ML-r²SCAN predicts that La2MgCu4In3 (P-4m2) has an imaginary part of the interband dielectric function at 3 eV of 9.0.
ML-r²SCAN gives CaSc3Pt2 (Pmc2_1, No. 26) an imaginary part of the interband dielectric function at 3 eV of 7.9.
ML-r²SCAN gives Hf2WCr3 (R-3m, No. 166) an imaginary part of the interband dielectric function at 3 eV of 19.3.
ML-r2SCAN+rVV10 predicts that In6SiBi2 (P6_3/m, No. 176) has an imaginary part of the interband dielectric function at 3 eV of 12.3.